{"formula": "cubic CIn₂La₆O", "sg": "Fm3̄m", "xc": "ML-r2SCAN+rVV10", "CIELAB lightness": 78.3}
{"formula": "monoclinic Pt₂STe₃Y₆", "sg": "C2/m", "xc": "ML-r2SCAN+rVV10", "CIELAB lightness": 59.2}
{"formula": "hexagonal AuHf₁₂NiP₄", "sg": "P6₃/mmc", "xc": "ML-DFT (r2SCAN)", "CIELAB lightness": 77.7}
{"formula": "tetragonal Al₃AuGa₄Sr₂", "sg": "P4̄m2", "xc": "ML-DFT (r2SCAN)", "CIELAB lightness": 80.2}
{"formula": "tetragonal Mg₆Mn₄O₅Sc₁₀Sn₁₀", "sg": "I4/mmm", "xc": "ML-DFT (r2SCAN)", "CIELAB lightness": 74.0}
{"formula": "Ti4NbZn2Ga", "sg": "I4/mmm", "xc": "ML-DFT (r2SCAN)", "CIELAB lightness": 79.1}
{"formula": "Al2RhSn8", "sg": "P4/mmm", "xc": "ML-DFT (r2SCAN)", "CIELAB lightness": 90.1}
{"formula": "monoclinic Bi₄Ca₃P₂", "sg": "C2/m", "xc": "ML-r2SCAN+rVV10", "CIELAB lightness": 73.6}
{"formula": "orthorhombic Al₁₇Cu₃FeIn₂Ti₇", "sg": "F222", "xc": "ML-DFT (r2SCAN)", "CIELAB lightness": 76.7}
{"formula": "orthorhombic CuNbPt", "sg": "Cmcm", "xc": "ML-DFT (r2SCAN)", "CIELAB lightness": 79.1}
{"formula": "tetragonal Co₄Mn₃Ti", "sg": "I4/mmm", "xc": "ML-DFT (r2SCAN)", "CIELAB lightness": 78.1}
{"formula": "orthorhombic EuGeMg", "sg": "Pnma", "xc": "ML-DFT (r2SCAN)", "CIELAB lightness": 74.8}
{"formula": "Hf3Ru4Ga", "sg": "P4/mmm", "xc": "ML-DFT (r2SCAN)", "CIELAB lightness": 75.0}
{"formula": "Co4Be2GeSi", "sg": "P4/mmm", "xc": "ML-DFT (r2SCAN)", "CIELAB lightness": 74.8}
{"formula": "orthorhombic TaVW₁₄", "sg": "Cmmm", "xc": "ML-DFT (r2SCAN)", "CIELAB lightness": 79.2}
{"formula": "cubic LaNiSc₄", "sg": "Pm3̄m", "xc": "ML-DFT (r2SCAN)", "CIELAB lightness": 79.2}